Rough figures, taken from calculations and perturbed at random

Within approximate HSE06, the C–Si complex (C_{O}–Si_{Al}) in α-alumina (R-3c) is found to have a (+2/+1) CTL above the VBM of 2.61 eV.